Machine-learning estimates for materials that may not exist

Q: What does ML-r2SCAN on a learned potential's paths give for ruthenium vacancy (V_Ru) diffusion in RuSc (space group Pm-3m) (path: the easiest)?
A: The diffusion barrier is 2.02 eV.